Machine-learning estimates for known or invented materials (not simulated directly)

With ML-r²SCAN+rVV10, we obtain for Fm-3m HfN (100) on a R-3m Sb (0001) substrate (remark: this method failed a lab check) a work of separation of 1.21 J/m². Calculations on amorphous germanium-silicon-tellurium (29 at.% Ge, 21 at.% Si and 50 at.% Te) with ML-r²SCAN+rVV10 (remark: a learned potential made the glass) yield a Young's modulus of 28.2 GPa. With ML-r²SCAN+rVV10 with HSE06 band edges, we obtain for Pnma Ca₃AsN (100) grown on R-3m Bi₂GeTe₄ (0001) a valence offset (film less substrate) of 0.76 eV. Calculations on the Hf₃AlC₂(10-10) surface (#194) with ML-r2SCAN meta-GGA yield a work function of 3.68 eV. With ML-HSE06+SOC, we obtain for the InₓGa₁₋ₓAs (x = 0.75)/In₀.₆₈₇₅Al₀.₂₅Ga₀.₀₆₂₅As₀.₉₃₇₅P₀.₀₆₂₅ interface, coherently strained to (110)-oriented InAs (remark: this method failed a lab check) an electron barrier from the first layer into the second of 0.29 eV. With ML-r²SCAN+rVV10, we obtain for AgCu₂IrCl₈ (#2) a formation energy of -0.70 eV per atom. With ML-r²SCAN+rVV10, we obtain for CsNbH6 (C2/c) a mean electron effective mass of 1.89 electron masses. With ML-r2SCAN meta-GGA, we obtain for BaAl₂Zn₆Ga₂Pt₂ (#1) an estimated band gap of 0.00 eV. With ML-r2SCAN meta-GGA, we obtain for the Fe₉Co₄(1 0 0) surface (#87) a surface energy of 2.77 J/m². With ML-r²SCAN+rVV10 with HSE06 band edges, we obtain for the interface between Na (110) and wurtzite-type AlN (11−20) an electron barrier of 2.30 eV. With an ML model of a learned potential, we obtain for amorphous silicon-arsenic-tellurium-selenium (8 at.% Si, 15 at.% As, 28 at.% Te and 49 at.% Se) a density of 4.45 g/cm³. Calculations on Ba5Sr3HgAs4P4 (Cmc21) with ML-r²SCAN+rVV10 yield a shear modulus of 23.2 GPa. With ML-r2SCAN meta-GGA, we obtain for TiNbVO6 (Cm) (at 300 K) an isotopically pure lattice thermal conductivity of 7.4 W/(m K). With ML-HSE06 hybrid DFT, we obtain for a tantalum atom occupying a zirconium lattice site in CdZrO₃ (#148) (remark: further charges may be stable) a transition level above valence band (+1/0) of 4.56 eV. Calculations on the SrGeN₂(1 1 0) surface (#122) with ML-r²SCAN+rVV10 yield an ionization potential of 4.07 eV. Calculations on the InP/In₀.₂₅Al₀.₆₂₅Ga₀.₁₂₅P interface, coherently strained to (001)-oriented InP with ML-HSE06+SOC (remark: this method failed a lab check) yield an electron barrier from the first layer into the second of 0.19 eV.